Crystal	Theory	Remark	Formation energy per atom [eV atom⁻¹]
Ge0.78Zr0.22O2 glass	ML-r2SCAN+rVV10	a learned potential made the glass	-2.1
AlBSiOxNy glass (Al:B:Si = 46:40:14, O:N = 68:32)	ML-r2SCAN+rVV10	a learned potential made the glass	-2.3
Ta0.55La0.27Nb0.18O2.23 glass	ML-r2SCAN+rVV10	a learned potential made the glass	-3.2
amorphous Hf68Ni32 oxide	ML-r2SCAN+rVV10	a learned potential made the glass	-3.3
SiAlOxNy glass (Si:Al = 84:16, O:N = 95:5)	ML-r2SCAN+rVV10	a learned potential made the glass	-2.9
Hf0.44Al0.3Y0.26O1.72 glass	ML-r2SCAN+rVV10	a learned potential made the glass	-3.6
W0.82Y0.18O2.73 glass	ML-r2SCAN+rVV10	a learned potential made the glass	-2.5
P0.68H0.32 glass (ρ = 2.229 g/cm³)	ML-r2SCAN+rVV10	a learned potential made the glass	0.2